Machine-learning estimates, not calculations

At the ML-predicted r2SCAN+rVV10 level, Cu3Au-type VIr3(100) grown on cubic ThN(111) shows a separation work of 4.8 J/m2. According to ML-predicted r2SCAN+rVV10, cubic Fe(110) grown on cubic V3Sb(110) has a separation work of 5.35 J/m2. According to ML-predicted r2SCAN+rVV10, P-62m Pd2Si(10-10) on Pmn21 WTe2(001) has a separation work of 1.26 J/m2. According to ML-predicted r2SCAN+rVV10, hexagonal Ho(10-10) grown on trigonal La2O3(01-11) (remark: this method failed a lab check: work of separation) has a separation work of 1.47 J/m2. According to ML-predicted r2SCAN+rVV10, monoclinic Co2Al9(001) grown on tetragonal SnF4(001) (remark: this method failed a lab check: work of separation) has a separation work of 1.67 J/m2. At the ML-predicted r2SCAN+rVV10 level, P63/mmc Os(10-10) on R-3m Sr3P2O8(0001) (remark: this method failed a lab check: work of separation) shows a separation work of 0.7 J/m2. According to ML-predicted r2SCAN+rVV10, I4/mmm MoSi2(001) on P63/mmc MnTe(10-10) (remark: this method failed a lab check: work of separation) has a separation work of 0.94 J/m2. According to ML-predicted r2SCAN+rVV10, BN(0001) (layered boron nitride type) covered by W(110) (remark: this method failed its lab check) has an ideal work of separation (W_sep) of 0.94 J/m2. At the ML-predicted r2SCAN+rVV10 level, hexagonal MoP(0001) grown on orthorhombic SiSe2(100) (remark: this method failed a lab check: work of separation) shows a separation work of 2.63 J/m2. At the ML-predicted r2SCAN+rVV10 level, hexagonal Nb4AlC3(0001) grown on tetragonal Zr3Ge(100) shows a separation work of 3.54 J/m2. According to ML-predicted r2SCAN+rVV10, Pnma Cr3C(001) on Pmn21 Cu2MgSiSe4(110) (remark: this method failed a lab check: work of separation) has a separation work of 2.03 J/m2. According to ML-predicted r2SCAN+rVV10, hexagonal PbI2(0001) [4H polytype] grown on chalcopyrite-type CuPN2(100) has a separation work of 0.51 J/m2.